Estimated by a model fitted to DFT

According to ML-predicted r2SCAN+rVV10, In(001) (I4/mmm) on an Y2C(10-14) (R-3m) substrate has a work of separation of 1.81 J/m².